Task: estimate the ML-r2SCAN + SOC result for Ag1 Hf2 Na1 Se5 (Cmcm).
Answer: electronic band gap at the r2SCAN+SOC level 0.90 eV

Task: estimate the ML-r2SCAN + SOC result for N8 O6 P6 Sr3 (P$\bar{3}$).
Answer: electronic band gap at the r2SCAN+SOC level 5.13 eV

Q: What does ML-r2SCAN + SOC give for K1 O7 P2 Y1 (P2$_{1}$/c)?
A: The electronic band gap at the r2SCAN+SOC level is 5.99 eV.

Task: estimate the ML-r2SCAN + SOC result for La1 S6 Sb3 (P2$_{1}$/m).
Answer: electronic band gap at the r2SCAN+SOC level 1.21 eV

Task: estimate the ML-r2SCAN + SOC result for Hg1 Pb1 Se2 (Pmc2$_{1}$).
Answer: electronic band gap at the r2SCAN+SOC level 0.66 eV

Task: estimate the ML-r2SCAN + SOC result for N1 Sb1 Sr4 Te1 (Cmcm).
Answer: electronic band gap at the r2SCAN+SOC level 0.81 eV

Task: estimate the ML-r2SCAN + SOC result for Cs2 Cu2 Se1 Te1 (Amm2).
Answer: electronic band gap at the r2SCAN+SOC level 1.58 eV

Q: What does ML-r2SCAN + SOC give for La2 Ni3 O12 Sc2 (C2/m)?
A: The electronic band gap at the r2SCAN+SOC level is 1.07 eV.

Q: What does ML-r2SCAN + SOC give for C14H11Al3Sb (C2)?
A: The electronic band gap at the r2SCAN+SOC level is 2.14 eV.

Task: estimate the ML-r2SCAN + SOC result for Al3 Br1 Se3 (Pnma).
Answer: electronic band gap at the r2SCAN+SOC level 2.65 eV

Q: What does ML-r2SCAN + SOC give for Lu4Po3TeF4 (C2/m)?
A: The electronic band gap at the r2SCAN+SOC level is 0.49 eV.

Q: What does ML-r2SCAN + SOC give for Ag2 Ba1 Cs2 O4 Sr1 (P$\bar{1}$)?
A: The electronic band gap at the r2SCAN+SOC level is 2.35 eV.

Q: What does ML-r2SCAN + SOC give for In1 Li3 O3 (P$\bar{3}$1c)?
A: The electronic band gap at the r2SCAN+SOC level is 3.59 eV.

Q: What does ML-r2SCAN + SOC give for Ga2 Mg1 Se2 Te2 (P1)?
A: The electronic band gap at the r2SCAN+SOC level is 1.92 eV.

Task: estimate the ML-r2SCAN + SOC result for Nb1 O8 P2 Rb1 (P$\bar{3}$).
Answer: electronic band gap at the r2SCAN+SOC level 3.37 eV

Task: estimate the ML-r2SCAN + SOC result for Ba1 O8 P2 Zr1 (C2/m).
Answer: electronic band gap at the r2SCAN+SOC level 4.90 eV

Q: What does ML-r2SCAN + SOC give for Br8 Cd2 Cs3 K1 (I$\bar{4}$2d)?
A: The electronic band gap at the r2SCAN+SOC level is 3.74 eV.

Task: estimate the ML-r2SCAN + SOC result for Cl6 Hg1 In1 Tl2 (Pna2$_{1}$).
Answer: electronic band gap at the r2SCAN+SOC level 2.05 eV

Q: What does ML-r2SCAN + SOC give for RbInAs (C2/m)?
A: The electronic band gap at the r2SCAN+SOC level is 0.58 eV.

Task: estimate the ML-r2SCAN + SOC result for O24 Sr2 Ti11 (P1).
Answer: electronic band gap at the r2SCAN+SOC level 3.06 eV

Task: estimate the ML-r2SCAN + SOC result for As1 Rb3 Te3 (C2/c).
Answer: electronic band gap at the r2SCAN+SOC level 1.33 eV

Task: estimate the ML-r2SCAN + SOC result for C$_{12}$H$_{9}$N$_{3}$O$_{2}$Te (P$\bar{1}$).
Answer: electronic band gap at the r2SCAN+SOC level 1.15 eV

Task: estimate the ML-r2SCAN + SOC result for O9 P2 Si2 (C2/m).
Answer: electronic band gap at the r2SCAN+SOC level 6.60 eV

Task: estimate the ML-r2SCAN + SOC result for B38H32Cl4In2 (P-1).
Answer: electronic band gap at the r2SCAN+SOC level 3.68 eV

Task: estimate the ML-r2SCAN + SOC result for Ce1 H3 O11 S2 Tb1 (Pnma) (remark: 4f levels left out).
Answer: electronic band gap at the r2SCAN+SOC level 1.04 eV

Task: estimate the ML-r2SCAN + SOC result for Ba1 Cd1 Ge4 O13 Sc2 (P1).
Answer: electronic band gap at the r2SCAN+SOC level 3.87 eV

Q: What does ML-r2SCAN + SOC give for Ga3 O14 Pb3 Sb1 Si2 (P321)?
A: The electronic band gap at the r2SCAN+SOC level is 3.35 eV.

Q: What does ML-r2SCAN + SOC give for Ac1 In1 S2 Se1 (P2$_{1}$/m)?
A: The electronic band gap at the r2SCAN+SOC level is 1.91 eV.

Q: What does ML-r2SCAN + SOC give for La1 Rb1 Se3 Zn1 (P3)?
A: The electronic band gap at the r2SCAN+SOC level is 2.47 eV.

Q: What does ML-r2SCAN + SOC give for Fr3NbO3S (P1)?
A: The electronic band gap at the r2SCAN+SOC level is 3.54 eV.

Task: estimate the ML-r2SCAN + SOC result for C$_{14}$H$_{10}$F$_{2}$N$_{2}$ (P2$_{1}$/c).
Answer: electronic band gap at the r2SCAN+SOC level 2.55 eV

Task: estimate the ML-r2SCAN + SOC result for C$_{6}$H$_{6}$BaCl$_{2}$N$_{2}$O (Pc).
Answer: electronic band gap at the r2SCAN+SOC level 3.81 eV